Machine-learning estimates, not calculations

ML-estimated r²SCAN+rVV10 predicts that P-62m CaP(10-10) on I4/mmm Sr2TiO4(001) has a separation work of 0.89 J m⁻². ML-estimated r²SCAN+rVV10 gives P213 PdGa(110) on Fm-3m Pt(100) a separation work of 4.41 J m⁻². ML-estimated r²SCAN+rVV10 predicts that CuAu(101) on LiAlO2(100) (γ-LiAlO2 structure) (remark: this method failed a lab check: a work of adhesion's change between two substrates) has an ideal work of separation (W_sep) of 0.54 J m⁻². ML-estimated r²SCAN+rVV10 predicts that the cubic GaP(110)/cubic Y2O3(110) interface has a separation work of 1.52 J m⁻².